Surrogate-model predictions

Pm-3m ThTe(110) on R-3m KLaO2(10-14) | estimated r2SCAN+rVV10 (remark: this method failed a lab check: work of separation) | work of separation per unit area 1 J/m²
Pnma Co2Si(100) on top of Pm-3n W(100) | estimated r2SCAN+rVV10 | work of separation per unit area 6 J/m²
P-3m1 PdTe2(0001) on top of Pa-3 SrN2O6(111) | estimated r2SCAN+rVV10 (remark: this method failed a lab check: work of separation) | work of separation per unit area 0.2 J/m²
Fm-3m Co2FeAl(110) on top of Pnnm CrB4(101) | estimated r2SCAN+rVV10 | work of separation per unit area 4 J/m²
Pm-3n V3Sn(100) on top of P-3m1 Co2AlSi2(0001) | estimated r2SCAN+rVV10 | work of separation per unit area 3.6 J/m²
Fm-3m Rh2P(111) on I41md NbP(101) | estimated r2SCAN+rVV10 | work of separation per unit area 2.9 J/m²
Fd-3m LaRu2(110) on top of Pnma GeSe(001) | estimated r2SCAN+rVV10 (remark: this method failed a lab check: work of separation) | work of separation per unit area 2 J/m²
Pm-3m YPd3(111) on top of Pnnm PtGe2(010) | estimated r2SCAN+rVV10 | work of separation per unit area 2.6 J/m²
P6_3/mmc Zr(10-11) on top of R-3m CdCl2(0001) | estimated r2SCAN+rVV10 (remark: this method failed a lab check: work of separation) | work of separation per unit area 2 J/m²
Al3Sc(111)/Sc-ended ScB2(0001) (aluminium diboride type) interface | estimated r2SCAN+rVV10 (remark: this method has passed no lab check, and failed one on pairs that react) | interface separation energy 2.7 J/m²
Pnma Cr3C2(001) on Pm-3m TbZn(110) | estimated r2SCAN+rVV10 | work of separation per unit area 3.5 J/m²
P6_3mc CdSe(0001)B on top of R-3m RbLaS2(0001) | estimated r2SCAN+rVV10 | work of separation per unit area 0.6 J/m²
Im-3m Ir3Ge7(100) on top of Pm-3m MgPd(100) | estimated r2SCAN+rVV10 | work of separation per unit area 2.8 J/m²
Pm-3m FeCo(110) on R-3m HgIn(11-20) | estimated r2SCAN+rVV10 | work of separation per unit area 2.3 J/m²
P-3m1 BaMg2Sb2(0001) on C2/c Ta2O5(100) | estimated r2SCAN+rVV10 | work of separation per unit area 0.8 J/m²
I4/mmm Pa(110) on P4/nmm CuMnAs(100) | estimated r2SCAN+rVV10 | work of separation per unit area 3 J/m²
Fm-3m VH2(111) on Pm-3m YbIn(110) | estimated r2SCAN+rVV10 | work of separation per unit area 2 J/m²
Fm-3m Co(100) on F-43m HfPdSn(110) | estimated r2SCAN+rVV10 (remark: this method failed a lab check: work of separation) | work of separation per unit area 3.7 J/m²
Fd-3m Bi2Ir2O7(100) on top of Pm-3m Ni3Ge(100) | estimated r2SCAN+rVV10 | work of separation per unit area 2.6 J/m²
Fd-3m C(111) on top of P-3m1 Ho2O2Se(0001) | estimated r2SCAN+rVV10 | work of separation per unit area 1.6 J/m²
P6_3/m Nb3S4(10-10) on top of Pmc2_1 ScAlN2(110) [wurtzite (10-10)] | estimated r2SCAN+rVV10 (remark: this method failed a lab check: work of separation) | work of separation per unit area 2 J/m²
Pm-3m TbZn(110) on top of I4/mcm Fe2B(001) | estimated r2SCAN+rVV10 | work of separation per unit area 3.6 J/m²
P-6m2 NbN(10-10) on top of Pnma PdSi(111) | estimated r2SCAN+rVV10 | work of separation per unit area 1.9 J/m²
P6_3/mmc Nb2GaC(0001) on top of Immm RbO(011) | estimated r2SCAN+rVV10 (remark: this method failed a lab check: work of separation) | work of separation per unit area 0.5 J/m²
P4/mmm MnIr(101) on top of Pm-3m RuAl(110) | estimated r2SCAN+rVV10 | work of separation per unit area 4.4 J/m²
P6_3/mmc Hf2S(0001) on top of R-3m Ti5Al2C3(0001) | estimated r2SCAN+rVV10 | work of separation per unit area 3.7 J/m²
Fm-3m Cu(110) on top of Cmc2_1 MoP2(111) | estimated r2SCAN+rVV10 | work of separation per unit area 2.7 J/m²
I4/mmm MoSi2(001) on top of Fm-3m NdSb(100) | estimated r2SCAN+rVV10 | work of separation per unit area 1.8 J/m²
P-6m2 LiPd(10-10) on top of Pnma PtSi(011) | estimated r2SCAN+rVV10 | work of separation per unit area 3 J/m²
Im-3m Cr(100) on top of P-42_1c Pd4Se(001) | estimated r2SCAN+rVV10 | work of separation per unit area 4 J/m²
P-3m1 HfSe2(0001) on top of R-3 ZnGeO3(0001) | estimated r2SCAN+rVV10 | work of separation per unit area 0.4 J/m²
Im-3m Na(100) on top of I4/mmm K2MgH4(001) | estimated r2SCAN+rVV10 (remark: this method failed a lab check: work of separation) | work of separation per unit area 0.3 J/m²